1. protactinium(V) fluoride (space group I4/m): ML-r2SCAN+SOC conduction-band spin splitting Δ_c 0.0 meV
2. C16Na8I2F2O2 (space group P21/c): ML-r2SCAN+SOC conduction-band spin splitting Δ_c 0.0 meV
3. Na2HgZrS4 (space group R-3c): ML-r2SCAN+SOC conduction-band spin splitting Δ_c 0.0 meV
4. BaGa2(P2O7)2 (space group P-1): ML-r2SCAN+SOC conduction-band spin splitting Δ_c 0.0 meV
5. ZrSi2Sn2Se4O4 (space group C2): ML-r2SCAN+SOC conduction-band spin splitting Δ_c 3.7 meV
6. C2H6AlBr3Te (space group Pbcm): ML-r2SCAN+SOC conduction-band spin splitting Δ_c 0.0 meV
7. CaAg2SnBr6 (space group R-3): ML-r2SCAN+SOC conduction-band spin splitting Δ_c 0.0 meV
8. LiHF4 (space group P2_1/c): ML-r2SCAN+SOC conduction-band spin splitting Δ_c 0.0 meV
9. Ag3ZnCl5 (space group P6_3/mcm): ML-r2SCAN+SOC conduction-band spin splitting Δ_c 0.0 meV
10. C14H22Ho2F6Se12 (space group P-1): ML-r2SCAN+SOC conduction-band spin splitting Δ_c 0.0 meV
11. BiGaS3 (space group Pmc2_1): ML-r2SCAN+SOC conduction-band spin splitting Δ_c 60.9 meV
12. La2Hf2O5Te2 (space group I4/mmm): ML-r2SCAN+SOC conduction-band spin splitting Δ_c 0.0 meV
13. Na3Nb4BiO13 (space group P2): ML-r2SCAN+SOC conduction-band spin splitting Δ_c 26.0 meV
14. C14Li14Cu2I2N4 (space group P-1): ML-r2SCAN+SOC conduction-band spin splitting Δ_c 0.0 meV
15. Se6H6F4N2O3 (space group P2_1): ML-r2SCAN+SOC conduction-band spin splitting Δ_c 4.9 meV
16. Fr4Rb2CaF8 (space group P21): ML-r2SCAN+SOC conduction-band spin splitting Δ_c 0.0 meV